Machine-learning estimates, not calculations

monoclinic HfO2, Cr at an interstitial site paired with the Mn interstitial at nearest-neighbour distance; surrogate HSE06; binding energy of the complex formed via Cr_i(0) + Mn_i(-1) → Cr_i–Mn_i(-1): 0.75 eV